ML estimates for known or invented materials

When Si0.5625Ge0.3125Sn0.125/Zn0.375Cd0.625S on Ge(110) is calculated with ML-HSE06 with spin–orbit coupling (remark: this method failed a lab check), the valence-band edge of Si0.5625Ge0.3125Sn0.125 above that of Zn0.375Cd0.625S is 1.83 eV.